Surrogate-model predictions for known or invented materials:

When Cc Cu2GeS3(010) on P4/nmm AgLaOS(001), fit 2 is calculated with ML-r2SCAN+rVV10 (remark: this method failed a lab check), the work of separation is 1.0 J m⁻².
We ran ML-r2SCAN+rVV10 on BaSe(100) on top of TiC(100) (remark: this method failed a lab check) and found that its work of separation is 0.6 J m⁻².
When PtAl(110) on top of PaN(110) is calculated with ML-r2SCAN+rVV10 (remark: this method failed a lab check), the work of separation is 3.1 J m⁻².
When NbSe3(001) on top of Ge(111), coincidence cell 3 is calculated with ML-r2SCAN+rVV10 (remark: this method failed a lab check), the work of separation is 1.0 J m⁻².
We ran ML-r2SCAN+rVV10 on P-42m AgIn5Se8(001) on I-42m Cu2HgSiTe4(110) (remark: this method failed a lab check) and found that its work of separation is 0.4 J m⁻².
When ThIr5(10-10) on top of CaGa4O7(110) is calculated with ML-r2SCAN+rVV10 (remark: this method failed a lab check), the work of separation is 2.6 J m⁻².
We ran ML-r2SCAN+rVV10 on Ni3Se2(10-11) on top of InP(110) (remark: this method failed a lab check) and found that its work of separation is 0.8 J m⁻².
We ran ML-r2SCAN+rVV10 on Ta5Si3(110) on top of RuSb2(010) (remark: this method failed a lab check) and found that its work of separation is 2.8 J m⁻².
When CaSe(100) on top of TbZn(110), coincidence cell 3 is calculated with ML-r2SCAN+rVV10 (remark: this method failed a lab check), the work of separation is 1.0 J m⁻².
When CaAg(010) on top of CaAl4O7(110) is calculated with ML-r2SCAN+rVV10 (remark: this method failed a lab check), the work of separation is 1.7 J m⁻².
We ran ML-r2SCAN+rVV10 on Pnma PtSi(011) on Fm-3m ThN(111) (remark: this method failed a lab check) and found that its work of separation is 3.5 J m⁻².
We ran ML-r2SCAN+rVV10 on MnPt(101) on top of LaCuOSe(100) (remark: this method failed a lab check) and found that its work of separation is 1.4 J m⁻².